A fitted model's guesses for real and hypothetical materials (not first-principles results).

AuAl2/BAs (001) Schottky contact by ML-r2SCAN → specific interfacial energy 1.0 J/m^2
Zr/ZnO (10-10) Schottky contact by ML-r2SCAN → specific interfacial energy -6.0 J/m^2
Mo3Si/β-Ga2O3 (100) Schottky contact by ML-r2SCAN → specific interfacial energy 1.3 J/m^2
PtSi/3C-SiC (001) Schottky contact by ML-r2SCAN → specific interfacial energy 1.1 J/m^2
Zr2Rh/3C-SiC (001) Schottky contact by ML-r2SCAN → specific interfacial energy 1.1 J/m^2
CaGe/diamond (001) Schottky contact by ML-r2SCAN → specific interfacial energy 4.0 J/m^2
ScB2/β-Ga2O3 (100) Schottky contact by ML-r2SCAN → specific interfacial energy -2.4 J/m^2
VCoSi/N-terminated diamond (001) Schottky contact by ML-r2SCAN → specific interfacial energy 3.3 J/m^2
LaRh2/GaSb (110) Schottky contact by ML-r2SCAN → specific interfacial energy -0.2 J/m^2
WIr on CdSe(000-1) by ML-r2SCAN → specific interfacial energy 1.4 J/m^2
VNi3/AlGaSb2 (001) Schottky contact by ML-r2SCAN → specific interfacial energy 0.7 J/m^2
V3Pt/Ga2AsSb (110) Schottky contact by ML-r2SCAN → specific interfacial energy 0.9 J/m^2
ZrC/AlGaN2 (0001) Schottky contact by ML-r2SCAN → specific interfacial energy 0.3 J/m^2
Zr2Pd/BP (001) Schottky contact by ML-r2SCAN → specific interfacial energy 0.2 J/m^2
PdGa5/Si (110) Schottky contact, with interfacial Al by ML-r2SCAN → specific interfacial energy 0.5 J/m^2
Pd5B2 on H-terminated diamond(110) by ML-r2SCAN → specific interfacial energy 0.5 J/m^2